# Learned estimates of DFT results for materials that may not exist

NaO₆ReSi(10-2) slab (P-1, #2); ML-RPBE; adsorption energy of H by RPBE -0.18 eV
TaMo7 (Immm), (012) surface; ML-BEEF-vdW, on RPBE's structures; adsorption energy of CO by BEEF-vdW -1.79 eV
PdIn2 (P-3m1), (01-11) surface; ML-BEEF-vdW, on RPBE's structures; adsorption energy of CO by BEEF-vdW -0.46 eV
GeRh₅Te₁₀(01-13) slab (P-3m1, #164); ML-RPBE; adsorption energy of N by RPBE 1.67 eV